1. amorphous Ta46Al32La17Si5 oxide: an ML model of a learned potential density 6.0 g/cm³
2. amorphous Si56La24Al10Mg10 oxide: an ML model of a learned potential density 3.5 g/cm³
3. glassy Sc0.53Si0.25Al0.22Ox: an ML model of a learned potential density 3.2 g/cm³
4. glassy Te0.65Ge0.18Si0.17: an ML model of a learned potential density 4.7 g/cm³
5. amorphous Al88Sr12 oxide: an ML model of a learned potential density 3.1 g/cm³
6. amorphous S45Ta34Y21 oxynitride with 40% N: an ML model of a learned potential density 5.5 g/cm³
7. glassy S0.84Te0.16: an ML model of a learned potential density 2.8 g/cm³
8. amorphous Ge22Se71Te7: an ML model of a learned potential density 4.1 g/cm³